Calculated results with some random noise added

Calculations on Co on the Ti site paired with a Ti vacancy in Ti (hcp) with approximate r2SCAN (remark: The search reached its limit of time before it had tried every likely hop, so a lower path is likelier than usual) yield a migration barrier (in all three dimensions) of 0.81 eV.
Calculations on S migration by the vacancy mechanism in HfSiO4 (space group I41/amd) (zircon-type, on O's site, paired with a vacancy of O, charge +2) with approximate r2SCAN yield a hopping barrier for long-range diffusion (in all three dimensions) of 2.8 eV.
Calculations on the interstitial La atom with charge +3 in InGaAs2 (space group P-4m2) (ordered zinc-blende) with approximate HSE06 yield a rate-limiting migration barrier (within the (0 0 1) plane) of 0.97 eV.
Calculations on La interstitial [+3] in LiTaO3 (rhombohedral) with approximate r2SCAN yield a migration energy (within the (0 0 1) plane) of 4.73 eV.
Calculations on Li migration by the interstitial mechanism in Cu2O (space group Pn-3m) (cuprite, charge +1) with approximate r2SCAN yield a diffusion barrier (in all three dimensions) of 0.16 eV.
With approximate HSE06, we obtain for interstitially diffusing O carrying total charge -2 in bulk hexagonal BN a migration energy (within the (0 0 1) plane) of 0.46 eV.
Calculations on vacancy-assisted W on Hf sites (with V_Hf) with charge -2 in polar orthorhombic HfO2 with approximate r2SCAN yield a diffusion barrier (along [1 0 0]) of 3.19 eV.
Calculations on Au atom at an interstitial site [-1] in CaF2 (fluorite-type) with approximate HSE06 (remark: In r2SCAN a form with the displaced host atom further from the guest, or the host further rearranged, lies up to 0.6 eV below the lowest compact form; The lowest form's or the saddle's largest moves, in the smaller cell and then in HSE06, add up to over 0.8 Å, so HSE06's value is less sure) yield a migration barrier (within the (1 1 1) plane) of 0.02 eV.
Calculations on Sn migration by the interstitial mechanism in GaP (space group F-43m) (zinc-blende, charge +2) with approximate HSE06 yield a kinetic barrier to long-range diffusion (in all three dimensions) of 1.82 eV.
With approximate r2SCAN, we obtain for Ga on the W site paired with a W vacancy in W (bcc) a migration enthalpy (in all three dimensions) of 2.4 eV.